compound & space group & system & functional & remark & result \\
\hline
hexagonal Hf$_2$S(10$\bar{1}$0) on top of double perovskite Ca$_3$WO$_6$(001), fit 3 & - & - & ML-r2SCAN+rVV10 & this method failed a lab check & work of separation (WoS) 1.87 J/m² \\
amorphous As–Te–Se (63 at.% As, 18 at.% Te and 19 at.% Se) & - & - & ML-r²SCAN & a learned potential made the glass & static dielectric constant 16.8 \\
amorphous CaLaTaSiO$_x$ (Ca:La:Ta:Si = 51:20:18:11) & - & - & ML-r²SCAN & a learned potential made the glass & static dielectric constant 16.1 \\
TiRhGe & Pnma & (001) surface & ML-r²SCAN & - & surface formation energy 2.12 J/m² \\
TeO$_3$ (tellurium trioxide) & Pnna, no. 52 & - & ML-r²SCAN & - & hole effective mass m$_p$* 4.0 m_0 \\
TiAg$_3$Ge$_3$RhF$_{24}$ & Cmc2$_1$, no. 36 & - & ML-HSE & - & estimated bandgap energy 1.74 eV \\
MAX-phase V$_2$GaC(0001) on top of L12 ScRh$_3$(100) & - & - & ML-r2SCAN+rVV10 & this method failed a lab check & work of separation (WoS) 5.94 J/m² \\
CuMg$_2$AlSe$_4$ (copper magnesium aluminum selenide) & I$\bar{4}$2m, no. 121 & H in an interstitial position, growth conditions giving the lowest defect formation energy & ML-r2SCAN with HSE06 band edges & further charges may be stable & energy of defect formation with the Fermi level at the gap centre 1.82 eV \\
graphite/monolayer GaSe contact & - & - & ML-r2SCAN+rVV10 with HSE06 band edges & this method failed a lab check & n-type Schottky barrier 1.20 eV \\
Ti$_3$V$_7$Sb$_2$C$_{22}$ & Cm, no. 8 & - & ML-r²SCAN & - & Drude plasma energy ħΩ_p 2.02 eV \\
Zn2Ge2SbAs3 & C2 & Ge vacancy & ML-HSE & further charges may be stable & (+1/0) level relative to the valence band maximum 0.09 eV \\
BaBr$_2$ (barium bromide) & P4/n, no. 85 & (211) slab & ML-r²SCAN & - & ionization potential (IP) 6.65 eV \\